## AuLaSrSe₃ (Pnma)
ML-r²SCAN+rVV10 results
energy of formation: -1.74 eV per atom

## NbTi₅C₅ (C2/m)
ML-DFT-r2SCAN results
energy of formation: -0.90 eV per atom